Within ML-HSE06, PtZn₂Si₆ (C2/m, No. 12) is found to have a predicted bandgap of 0.00 eV.

Within ML-HSE06, Li₂BaMgTe₃ (Pna2₁, No. 33) is found to have a predicted bandgap of 2.84 eV.

Within ML-HSE06, LiUI₄ (C2/m, No. 12) is found to have a predicted bandgap of 1.80 eV.

Ni₂PrSbO₆ (R3̄, No. 148) was studied in ML-HSE06 (remark: 4f levels left out), where its predicted bandgap equals 4.50 eV.

Within ML-HSE06, Cu₂CdHfS₄ (I4̄, No. 82) is found to have a predicted bandgap of 2.42 eV.

K2Ca2Si2O7 (C2/m) was studied in ML-HSE06, where its predicted bandgap equals 6.34 eV.

Mg₂Sn₂BrCl₃O₄ (P1̄, No. 2) was studied in ML-HSE06, where its predicted bandgap equals 3.45 eV.

Within an ML model of an optimally tuned hybrid with spin-orbit coupling, AcNbO4 (C2/m) is found to have a predicted bandgap of 6.00 eV.